Surrogate-model predictions

Calculations on orthorhombic AuSn₄(010) on orthorhombic BaAg₂(011) with surrogate r2SCAN+rVV10 yield an ideal work of separation (W_sep) of 1.15 J m⁻².

Calculations on F-43m SiC(110) on R3m InGaZnO4(11-20) with surrogate r2SCAN+rVV10 yield an ideal work of separation (W_sep) of 3.49 J m⁻².

Calculations on tetragonal In(101) on orthorhombic Fe₃C(110) with surrogate r2SCAN+rVV10 yield an ideal work of separation (W_sep) of 2.08 J m⁻².

With surrogate r2SCAN+rVV10, we obtain for Cmcm CaPtO3(110) on P42/mnm RuIn3(101) an ideal work of separation (W_sep) of 2.88 J m⁻².